Estimated by a model fitted to DFT

Crystal & Symmetry & System & Theory & Remark & Result \\
\hline
monoclinic ZrO2 & - & complex of a Ta_Zr substitution and interstitial C & ML-estimated HSE06 & shallow levels aren't counted & CBM-referenced depth of ε(-1/-2) 0.25 eV \\
HfZrO4 & Pc & nearest-neighbor pair of fluorine substituting for oxygen and barium in place of one hafnium atom, an ordered alloy & ML-predicted HSE06 & shallow levels aren't counted & distance of the -1/-3 level below the conduction band 0.26 eV \\
4H-SiC & P63mc & Au_C-Mg_Si complex & ML-estimated HSE06 & shallow levels aren't counted & CBM-referenced depth of ε(-2/-3) 0.34 eV \\
monoclinic HfO2 & - & single W atom replacing Hf directly beside a single W atom replacing Hf & ML-predicted HSE06 & shallow levels aren't counted & transition level below conduction band (+1/0) 2.12 eV \\
wurtzite AlN & P63mc & substitutional tellurium on the nitrogen sublattice next to titanium on the aluminum site & surrogate HSE06 & shallow levels aren't counted & +3/+2 thermodynamic level below the CBM 5.54 eV \\
sphalerite (ZnS) & - & nearest-neighbour pair of an interstitial Cl atom and one Cl atom in place of a host S atom & ML-estimated HSE06 & shallow levels aren't counted & transition level below conduction band (+2/0) 2.78 eV \\
zinc-blende InP & - & Cl_i interstitial beside Sn on the In site & ML-predicted HSE06 & shallow levels aren't counted & +2/0 thermodynamic level below the CBM 0.88 eV \\
hexagonal La2O3 & P-3m1 & nearest-neighbor pair of a vacant oxygen site and a barium atom occupying a lanthanum site & surrogate HSE06 & shallow levels aren't counted & -1/-3 level below the conduction band minimum 0.17 eV \\
cubic Sc2O3 & - & C on O's site next to Sn on Sc's site & surrogate HSE06 & shallow levels aren't counted & -1/-3 thermodynamic level below the CBM 0.39 eV \\
alpha-Al2O3 & R-3c & Zr on Al's site next to interstitial Cu & ML-predicted HSE06 & shallow levels aren't counted & +2/+1 transition level relative to the CBM (downward) 2.69 eV \\
InGaZnO4 & P2/m & Mg_Ga-N_O complex, an ordered alloy & ML-estimated HSE06 & shallow levels aren't counted & ε(-1/-2) measured down from the conduction band edge 0.2 eV \\
zinc-blende AlAs & - & Sn on Al's site next to Zr on Al's site & ML-estimated HSE06 & shallow levels aren't counted & CBM-referenced depth of ε(+1/0) 0.41 eV \\
diamond cubic Si & Fd-3m & vacant Si site and an interstitial N atom on neighbouring sites & ML-estimated HSE06 & shallow levels aren't counted & transition level below conduction band (0/-1) 0.36 eV \\
α-quartz SiO2 & - & B_Si-Y_Si complex & surrogate HSE06 & shallow levels aren't counted & ε(-1/-2) measured down from the conduction band edge 3.81 eV \\
zinc-blende ZnTe & - & nearest-neighbor pair of a H_i interstitial and a Si atom occupying a Zn site & ML-estimated HSE06 & shallow levels aren't counted & distance of the +3/+1 level below the conduction band 2.07 eV \\